Machine-learning estimates, not calculations

| Compound | Space group | System | Theory | Remark | Result |
|---|---|---|---|---|---|
| 4H-SiC | P63mc | one Cl atom in place of a host C atom and Pd on the Si sublattice side by side | ML-estimated HSE06 | shallow levels aren't counted | +2/+1 level relative to the VBM 0.97 eV |
| wurtzite GaN | - | C_i interstitial beside O substituting for N | ML-estimated HSE06 | - | binding energy (positive if they attract) (O_N(+1) + C_i(+1) → O_N–C_i(+2)) -0.58 eV |
| zinc-blende CdTe | - | Hf_Cd-In_Cd pair | surrogate HSE06 | - | complex binding energy, Hf_Cd(0) + In_Cd(+1) → Hf_Cd–In_Cd(+1) 0.09 eV |
| zinc-blende GaAs | - | complex of a boron atom occupying a gallium site and antimony replacing a gallium atom | ML-predicted HSE06 | - | binding energy associated with B_Ga(0) + Sb_Ga(+2) → B_Ga–Sb_Ga(+2) 0.01 eV |
| monoclinic HfO2 | - | extra, interstitial O atom beside In substituting for Hf | estimated HSE06 | shallow levels aren't counted | ε(+2/+1) referenced to the valence band edge 0.34 eV |
| alpha-Al2O3 | - | Ta on Al's site next to Ti on Al's site | estimated HSE06 | shallow levels aren't counted | -2/-3 ionization level above the VBM 7.82 eV |
| periclase (MgO) | - | single O vacancy directly beside Br occupying one O site | ML-predicted HSE06 | - | binding energy (positive if they attract) (Br_O(+1) + v_O(+1) → Br_O–v_O(+2)) -0.01 eV |
| ZnSe | F-43m | Si migration by the interstitial mechanism, zinc-blende, charge -2 | ML-estimated r2SCAN | - | migration enthalpy 0.94 eV |